To the reader: each result here is what a machine-learned model estimates the named functional would give, not a calculation or measurement. Some random noise has been added.

The ML-predicted HSE06 functional places the pairing energy (neutral defects, positive = bound) for the silver-zinc pair (Ag_i–Zn_Si) in silicon-I at 1.92 eV.
For a system consisting of one Cl atom in an interstitial position trapped by the N4V complex in α-Ge (remark: all defects neutral), the ML-predicted HSE06 stepwise interstitial binding energy is 3.1 eV.
ML-predicted r2SCAN best-site segregation energy for the Hf_i defect at an interface site in the MoSi2/Ge(111) stack (remark: an idealized interface): -2.82 eV.
ML-predicted r2SCAN+rVV10 puts the relaxed film-substrate work of separation for In(101) deposited over 14.0 atoms of F per square nanometre on VC(001) (remark: this method has passed no lab check, and failed one on pairs that react) at about 1.22 J/m^2.
Using ML-predicted r2SCAN, we find that the relaxed separation work (lower of the values for leaving the impurity on the film or on the substrate) for Pt(111)/O-terminated PtCoO2(0001) with S impurities at 1.3e15 cm⁻² between film and substrate (remark: not checked against measurements) is 0.17 J/m^2.
The ML-predicted HSE06 value of the binding energy (positive if they attract) (between neutral defects) for the complex formed by a chlorine atom occupying an oxygen lattice site and a missing oxygen atom in wurtzite beryllium oxide (P63mc) is -0.5 eV.
